Estimates, from a fitted model

For each compound: ML-estimated fundamental band gap [eV]; ML-estimated volume per atom [Å^3]
MgMnTeRh2Se4 0.68 21.1
GdCd4Bi3S10 1.48 23.6
ScLiSe2 2.17 20.8
BiKTe2 0.58 36.3
Sn3NiNa2Se8 (Fd-3m) 1.11 26.1
LiGaGe2S6 3.33 21.9
LiGa0.41In0.59Te2 1.80 30.7
CaPrO3 4.37 14.68
Rb2P2PdSe6 1.68 29.2
Al2EuSe4 2.78 26.2
CAs2O4 4.21 15.27
CrAlSr2O5 3.02 12.95
ordered Ca0.5Ba0.5MoO4 4.43 14.87
Ce4SbAg3Te9 0.76 29.8
La3GaCuS1.4O5.6 2.27 15.46
YAlGd4S9 2.64 22.1
Cs3P7 2.34 33.6
AgGaLi2As2 0.91 18.24
Ba1.29Sr0.71ZnWO6 3.60 13.18
Zn0.5Cu0.5O 1.86 10.76
SrB2H8 6.78 10.14
Cs2Cd0.13Hg5.87Se7 1.13 31.0
Cu0.5GePb1.6975Tl0.0525S4 1.58 23.7
Sm0.1La1.9TiO5 4.13 15.13